- GaTiTe2 [R3m]: ML-r²SCAN+rVV10 cohesive energy Ec including the spin-orbit interaction 3.63 eV atom⁻¹
- Ra₂NiO₃ [Immm]: ML-DFT (r2SCAN) maximum sphere-projected spin moment 1.16 μ_B